Machine-learning estimates, not calculations

{"compound": "Mo5Si3(100) on top of ScSi(010)", "method": "surrogate r2SCAN+rVV10", "work of interfacial separation [J m⁻²]": 3.01}
{"compound": "MoB2(10-14) on top of δ-NbN(100)", "method": "surrogate r2SCAN+rVV10", "work of interfacial separation [J m⁻²]": 2.85}
{"compound": "Fm-3m NiO(100) on Pa-3 RuSe2(100)", "method": "surrogate r2SCAN+rVV10", "work of interfacial separation [J m⁻²]": 0.89}
{"compound": "P63/mmc Cr2AlC(0001) on Pnma NiSi(001)", "method": "surrogate r2SCAN+rVV10", "work of interfacial separation [J m⁻²]": 4.45}
{"compound": "MnIr(110) on top of PdCu3(110)", "method": "surrogate r2SCAN+rVV10", "work of interfacial separation [J m⁻²]": 3.77}
{"compound": "Ni(111)/Nb2O5(111)", "method": "surrogate r2SCAN+rVV10", "remark": "this method failed a lab check: a work of adhesion's change between two substrates", "work of separation (WoS) [J m⁻²]": 1.26}
{"compound": "P-43m Cu3TaSe4(100) on Pnma CaZrO3(010)", "method": "surrogate r2SCAN+rVV10", "work of interfacial separation [J m⁻²]": 1.01}
{"compound": "Sb2Te2Se(0001) on top of tetragonal ZrO2(001)", "method": "surrogate r2SCAN+rVV10", "work of interfacial separation [J m⁻²]": 0.33}
{"compound": "Pnma Sr3SiO(100) on Pm-3m Sr3BiN(110)", "method": "surrogate r2SCAN+rVV10", "work of interfacial separation [J m⁻²]": 1.68}
{"compound": "Se(10-10) on top of LiCoO2(0001)", "method": "surrogate r2SCAN+rVV10", "work of interfacial separation [J m⁻²]": 0.62}
{"compound": "SrSn(010) on top of BiNbO4(110)", "method": "surrogate r2SCAN+rVV10", "remark": "this method failed a lab check: work of separation", "work of interfacial separation [J m⁻²]": 1.23}
{"compound": "Co2MnAl(100) on top of NbB2(10-11)", "method": "surrogate r2SCAN+rVV10", "work of interfacial separation [J m⁻²]": 4.03}
{"compound": "Al(111) on top of MoP2(111)", "method": "surrogate r2SCAN+rVV10", "work of interfacial separation [J m⁻²]": 2.1}
{"compound": "Ta2AlC(0001) on top of Zn2V2O7(110)", "method": "surrogate r2SCAN+rVV10", "remark": "this method failed a lab check: work of separation", "work of interfacial separation [J m⁻²]": 3.04}
{"compound": "Pm-3m VTc(110) on Pm-3m Sc3InN(110)", "method": "surrogate r2SCAN+rVV10", "work of interfacial separation [J m⁻²]": 2.69}
{"compound": "R-3m PtCoO2(01-12) on Fm-3m Co2FeAl(110)", "method": "surrogate r2SCAN+rVV10", "work of interfacial separation [J m⁻²]": 3}
{"compound": "Ti3Al(10-10) on top of ScS(100)", "method": "surrogate r2SCAN+rVV10", "work of interfacial separation [J m⁻²]": 2.08}
{"compound": "Li3NbO4(100) on top of La2TiO5(100)", "method": "surrogate r2SCAN+rVV10", "work of interfacial separation [J m⁻²]": 1.04}
{"compound": "NbSi2(10-11) on top of Tm(0001)", "method": "surrogate r2SCAN+rVV10", "work of interfacial separation [J m⁻²]": 3.44}
{"compound": "Pm-3n Mo3Ge(110) on P63/mmc Cr2AlC(0001)", "method": "surrogate r2SCAN+rVV10", "work of interfacial separation [J m⁻²]": 5.09}
{"compound": "P63/mmc CuAlO2(10-10) on Pm-3m RbAu(100)", "method": "surrogate r2SCAN+rVV10", "work of interfacial separation [J m⁻²]": 0.74}
{"compound": "Bi3Se4(0001) on top of NiSi2(111)", "method": "surrogate r2SCAN+rVV10", "work of interfacial separation [J m⁻²]": 0.8}
{"compound": "TiTe2(0001) on top of CeO2(111)", "method": "surrogate r2SCAN+rVV10", "remark": "this method failed a lab check: work of separation", "work of interfacial separation [J m⁻²]": 0.47}
{"compound": "TiSe(10-10) on top of trigonal Pr2O3(0001)", "method": "surrogate r2SCAN+rVV10", "remark": "this method failed a lab check: work of separation", "work of interfacial separation [J m⁻²]": 0.88}